Sb3NS3 (space group P63/m, hexagonal), Va_{Sb}× center, Sb-rich growth conditions; ML-DFT-r2SCAN; E_form 1.55 eV
V2O5 (space group Pmmn), neutral V vacancy, V-rich; ML-DFT-r2SCAN; E_form 11.56 eV
Ta2SbS10 (space group P21212, orthorhombic), Va_{S}× center, S-rich growth conditions; ML-DFT-r2SCAN; E_form 0.49 eV
CuGaAl2HfLu (space group P2/m, monoclinic), Va_{Lu}× center, Lu-rich growth conditions; ML-DFT-r2SCAN; E_form 3.20 eV
Li12Ca5H32Ru5 (space group P63/m, hexagonal), Va_{Ru}× center, Ru-rich growth conditions; ML-DFT-r2SCAN; E_form 2.11 eV
RaSr4MoN4 (space group P4/nbm), neutral N vacancy, N-rich; ML-DFT-r2SCAN; E_form 2.69 eV
WRhGa2Ti (space group Fmmm, orthorhombic), Va_{Ti}× center, Ti-rich growth conditions; ML-DFT-r2SCAN; E_form 1.93 eV
Mo5Ti (space group C2/m, monoclinic), Va_{Ti}× center, Ti-rich growth conditions; ML-DFT-r2SCAN; E_form 3.73 eV
CoPtGa2O6 (space group P-1), neutral O vacancy, O-rich; ML-DFT-r2SCAN; E_form 3.15 eV
RuZrP (space group P-62m, hexagonal), Va_{Ru}× center, Ru-rich growth conditions; ML-DFT-r2SCAN; E_form 1.15 eV
Rh3S (space group Cmcm, orthorhombic), Va_{S}× center, S-rich growth conditions; ML-DFT-r2SCAN; E_form 3.33 eV
SrCu2GeS4 (space group P3121), neutral S vacancy, S-rich; ML-r2SCAN+rVV10; E_form 2.10 eV
In2Fe5P (space group I4/mcm, tetragonal), Va_{Fe}× center, Fe-rich growth conditions; ML-DFT-r2SCAN; E_form 0.20 eV
ordered LuSc0.75In0.25N2 (space group P1, triclinic), Va_{N}× center, N-rich growth conditions; ML-DFT-r2SCAN; E_form 2.51 eV
Ta5Al9Si11Ag12 (space group Cmm2, orthorhombic), Va_{Ag}× center, Ag-rich growth conditions; ML-DFT-r2SCAN; E_form 0.14 eV
P4SnSb2O (space group I-42m, tetragonal), Va_{O}× center, O-rich growth conditions; ML-r2SCAN+rVV10; E_form 2.91 eV